- Co3 La8 Ni1 Te4 (R-3m, No. 166): ML-r2SCAN+rVV10 permittivity at 633 nm (ε2) 11
- Au3 Ge5 Sr2 (Ibam, No. 72): ML-DFT-r2SCAN permittivity at 633 nm (ε2) 17
- C1 Mo2 Si2 Sr1 (P4/mmm, No. 123): ML-DFT-r2SCAN permittivity at 633 nm (ε2) 23
- Cr2 Pt8 V1 (Immm, No. 71): ML-DFT-r2SCAN permittivity at 633 nm (ε2) 35
- Au5 Co2 Pd5 (C2/m, No. 12): ML-DFT-r2SCAN permittivity at 633 nm (ε2) 19
- In6 Pt3 Sr1 (P21/m, No. 11): ML-DFT-r2SCAN permittivity at 633 nm (ε2) 17
- Co19 Ir12 Rh1 Ta3 (Cm, No. 8): ML-DFT-r2SCAN permittivity at 633 nm (ε2) 32
- Pd7 Pt2 Sb1 (I4/mmm, No. 139): ML-DFT-r2SCAN permittivity at 633 nm (ε2) 19